Machine-learning estimates, not calculations

Zr(10-11) covered by TiAl3(101) was studied in ML-estimated r²SCAN+rVV10, where its work of separation equals 3.4 J/m². P42/mnm IrO2(100) on I-42m Zr3GeO8(101) was studied in ML-estimated r²SCAN+rVV10 (remark: this method failed a lab check: work of separation), where its work of separation equals 2.7 J/m². the Sb(0001)/Y-terminated YB2(0001) (aluminium diboride structure) interface was studied in ML-estimated r²SCAN+rVV10 (remark: this method has passed no lab check, and failed one on pairs that react), where its work of separation equals 1.5 J/m². Within ML-estimated r²SCAN+rVV10, I4/mcm Zr2Si(001) on C2/m TiO(20-1) is found to have a work of separation of 3.2 J/m². Pd(110) covered by NiSb(10-11) was studied in ML-estimated r²SCAN+rVV10, where its work of separation equals 3.3 J/m². Im-3m Cr(110) on Cmcm NbB(010) was studied in ML-estimated r²SCAN+rVV10, where its work of separation equals 3.9 J/m². C2/m BiSe2(100) on P-4m2 InGaP2(001) [zincblende (100)] was studied in ML-estimated r²SCAN+rVV10, where its work of separation equals 0.9 J/m². Within ML-estimated r²SCAN+rVV10, Pnna BiNbO4(010) on Pnma LaRhO3(110) is found to have a work of separation of 1.3 J/m².